Properties predicted by machine learning:

ML-r2SCAN run on RhZrMg [Pmna, no. 53] finished: resistivity times mean free path = 15.2 ×10⁻¹⁶ Ω m²